HgZr2GaO6 (P1) | ML-r2SCAN+U | effective hole mass: 4 m_0
Er (0001) on MgBr2 (0001) | ML-r2SCAN+rVV10 (remark: this method failed a lab check) | work of separation (WoS): 0.3 J m⁻²
LaRh3Sn2 (Imma) | ML-r2SCAN meta-GGA | bulk modulus B: 137 GPa
ThIn2Zn (P6_3/mmc), (20-23) slab | ML-r2SCAN meta-GGA | surface energy: 1.0 J m⁻²
RbLa5S8 (Fm-3m) | ML-r2SCAN+rVV10 | effective hole mass: 2.7 m_0
Ac4Ti3O12 (P6_3) | ML-r2SCAN meta-GGA | high-frequency dielectric constant: 4.9
SrCdO2 (P4/mmm) | ML-r2SCAN meta-GGA | static dielectric constant κ: 25
Sr3Pd/a-HfSiO4 | ML-r2SCAN meta-GGA (remark: a learned potential made the glass; this method failed a lab check) | gate electrode EWF: 3.6 eV
CuSe2 (010)/IrAs3 (110) interface, fit 3 | ML-r2SCAN+rVV10 with HSE06 band edges (remark: this method failed a lab check) | Schottky barrier Φn: 1.0 eV
iron in titanium at 600 K | ML-r2SCAN meta-GGA | grain boundary segregation free energy: -0.4 eV
a-B23.6Y8.1Si6.9O61.4 | ML-r2SCAN+rVV10 (remark: a learned potential made the glass) | ρ: 2.9 g/cm³
Cs4Sc2InGaBr12 (P-1) | ML-r2SCAN+rVV10 | predicted band-gap energy: 2.4 eV
CaMg4S5 (P1) | ML-HSE06 hybrid DFT | predicted band-gap energy: 4.1 eV
β-AlInxGa1−xO3 (x = 0.5)/β-(InxGa1−x)2O3 (x = 0.125) heterojunction on β-Al0.25In0.25Sc1.5O3(001) | an ML model of a dielectric-dependent hybrid with spin–orbit coupling (remark: this method failed a lab check) | band offset VBM(β-AlIn0.5Ga0.5O3) − VBM(β-In0.25Ga1.75O3): 0.0 eV
Na2PuSe2S (C2/m) | ML-r2SCAN meta-GGA | electron band mass: 11 m_0
AmSb5O12 (R-3m) | ML-r2SCAN and HSE06 | high-frequency dielectric constant: 4.0